ML estimates for possibly hypothetical materials:

Ni3N9Si (space group No. 194) | ML-r2SCAN meta-GGA | DOS at EF 0.198 per eV per atom
SrAcCrHfO6 (space group No. 129) | ML-PBE0, of the electrons alone, at long wavelengths | birefringence 0.014